Surrogate-model predictions

CoAl(110) on ZrN(110) (rock salt structure) by ML-r2SCAN+rVV10 (remark: this method has passed no lab check, and failed one on pairs that react) → ideal work of separation 3.23 J m-2
P63/mmc Zr(0001) deposited on Pm-3m PrB6(111) by ML-r2SCAN+rVV10 → ideal work of separation 3.31 J m-2
I41/amd YSi2(101) deposited on P-3m1 CaI2(0001) by ML-r2SCAN+rVV10 (remark: this method failed a lab check: work of separation) → ideal work of separation 0.35 J m-2
P6/mmm BaAg5(10-10) deposited on Fm-3m YP(100) by ML-r2SCAN+rVV10 → ideal work of separation 1.11 J m-2
Cmcm VB(111) deposited on P21/c LaVO4(010) by ML-r2SCAN+rVV10 (remark: this method failed a lab check: work of separation) → ideal work of separation 1.16 J m-2
Pm-3m ZrIr3(100) deposited on Fm-3m TiC(100) by ML-r2SCAN+rVV10 → ideal work of separation 3.85 J m-2
R-3 Mo3Te4(10-11) deposited on P63/mmc Zr2InN(0001) by ML-r2SCAN+rVV10 → ideal work of separation 2.21 J m-2
P63/mmc Ti2InN(0001) on Fm-3m Rh(110) by ML-r2SCAN+rVV10 → ideal work of separation 6.05 J m-2
Pnma MoGe2(001) deposited on C2/m In2Ge2O7(010) by ML-r2SCAN+rVV10 (remark: this method failed a lab check: work of separation) → ideal work of separation 2.2 J m-2
P-6m2 WN(0001) deposited on I4/mcm Ta5Ge3(101) by ML-r2SCAN+rVV10 → ideal work of separation 5.68 J m-2
P63/mmc Ti2AlN(0001) deposited on Pm-3m NdHg(100) by ML-r2SCAN+rVV10 → ideal work of separation 3.15 J m-2
P-62m TaN(10-11) deposited on P4/mmm NbRu(101) by ML-r2SCAN+rVV10 → ideal work of separation 4.03 J m-2
P-6m2 MoP(0001) deposited on R-3c IrF3(01-12) by ML-r2SCAN+rVV10 (remark: this method failed a lab check: work of separation) → ideal work of separation 3.01 J m-2
Pm-3m HfRu(111) deposited on Fm-3m Fe3Si(111) by ML-r2SCAN+rVV10 → ideal work of separation 4.42 J m-2
P6422 TaSi2(0001) deposited on Pnma Co2Si(101) by ML-r2SCAN+rVV10 → ideal work of separation 4.82 J m-2
P63/m Ti3Se4(10-10) deposited on Fm-3m AgBr(111) by ML-r2SCAN+rVV10 (remark: this method failed a lab check: work of separation) → ideal work of separation 1.06 J m-2
Fm-3m PbF2(110) deposited on Fm-3m Rb2SnCl6(110) by ML-r2SCAN+rVV10 → ideal work of separation 0.2 J m-2
film of Fe(110) on PtCoO2(01−12) (delafossite structure) by ML-r2SCAN+rVV10 (remark: this method has passed no lab check, and failed one on pairs that react) → ideal work of separation 3.41 J m-2
Fd-3m LaNi2(100) on P6/mmm YCu5(10-10) by ML-r2SCAN+rVV10 → ideal work of separation 2.67 J m-2
I-42d CuAlS2(110) deposited on Pna21 LiB3O5(100) by ML-r2SCAN+rVV10 → ideal work of separation 1.02 J m-2
Pm-3n V3Sb(100) on R-3 CaMgC2O6(10-14) by ML-r2SCAN+rVV10 (remark: this method failed a lab check: work of separation) → ideal work of separation 1.11 J m-2
I4/mmm Pa(110) on P21/c Pd7Se2(001) by ML-r2SCAN+rVV10 → ideal work of separation 4.32 J m-2
Pm-3n W(111) deposited on P63/mmc Sc2O2S(0001) by ML-r2SCAN+rVV10 (remark: this method failed a lab check: work of separation) → ideal work of separation 2.35 J m-2
Fm-3m Au(110) deposited on Fd-3m ZnAl2O4(110) by ML-r2SCAN+rVV10 (remark: this method failed a lab check: work of separation) → ideal work of separation 0.93 J m-2